Estimated by a model fitted to DFT

| crystal | space group | system | method | result |
|---|---|---|---|---|
| periclase (MgO) | - | F at a site normally held by O directly beside the Ag_Mg substitutional defect | ML-predicted HSE06 | stabilization energy of the pair in Ag_Mg(+1) + F_O(+1) → Ag_Mg–F_O(+2) -0.27 eV |
| m-ZrO2 | - | scandium on the zirconium site next to a V_Zr vacancy | estimated HSE06 | binding energy with pair and constituents neutral -0.2 eV |
| ceria (CeO2) | - | Ca_Ce substitution paired with W at a Ce site | estimated HSE06 | pair binding energy (Ca_Ce(-2) + W_Ce(+2) → Ca_Ce–W_Ce(0)) 0.86 eV |
| h-BN | - | Hf on B's site next to interstitial C | estimated HSE06 | binding energy of the complex formed via Hf_B(0) + C_i(-1) → Hf_B–C_i(-1) 3.93 eV |
| wurtzite BeO | - | Cd on Be's site next to Zn on Be's site | ML-predicted HSE06 | binding energy (positive if they attract) (Cd_Be(0) + Zn_Be(-2) → Cd_Be–Zn_Be(-2)) 0.72 eV |
| wurtzite GaN | P63mc | substitutional Se on the N sublattice beside a F_N substitution | estimated HSE06 | energy lowering upon pairing, F_N(+2) + Se_N(+1) → F_N–Se_N(+3) -0.75 eV |
| α-Al2O3 | - | Ca on Al's site next to interstitial Li | ML-HSE06 | pair binding energy (Ca_Al(+1) + Li_i(+1) → Ca_Al–Li_i(+2)) 0.06 eV |
| bulk 2H-MoS2 | - | nearest-neighbor pair of silicon on the molybdenum site and substitutional phosphorus on the sulfur sublattice | estimated HSE06 | complex binding energy, P_S(-1) + Si_Mo(-1) → P_S–Si_Mo(-2) -0.15 eV |
| zinc-blende SiGe | F-43m | Cu replacing a Si atom next to an extra, interstitial Ni atom, an ordered alloy | ML-estimated HSE06 | energy released by the reaction Cu_Si(0) + Ni_i(0) → Cu_Si–Ni_i(0) 0.78 eV |
| 4H-carborundum | - | defect pair of interstitial iron and a vanadium-on-silicon substitution | ML-hybrid DFT (HSE06) | binding energy E_b (positive = bound) for (vanadium_Si-Feᵢ)⁺² from vanadium_Si⁺¹ + Feᵢ⁺¹ 0.34 eV |
| crystalline InGaZnO4, with Ga and Zn ordered in rows | - | Ca_In-Sn_Ga complex | ML-HSE06 | pair binding energy for a Fermi level at mid-gap 0.33 eV |
| ZrSiO4 | I41/amd | nearest-neighbour pair of the Si monovacancy and Hf at a site normally held by Si | ML-predicted HSE06 | binding energy (positive if they attract) (Hf_Si(0) + v_Si(-4) → Hf_Si–v_Si(-4)) 0.44 eV |